## Si channel with an amorphous Sc<sub>0.7</sub>B<sub>0.3</sub>O<sub>1.5</sub> dielectric
ML-r2SCAN with hybrid band edges results
remark: a learned potential made the glass; this method failed a lab check
E<sub>c</sub>(Sc<sub>0.7</sub>B<sub>0.3</sub>O<sub>1.5</sub>) - E<sub>c</sub>(Si): 1.88 eV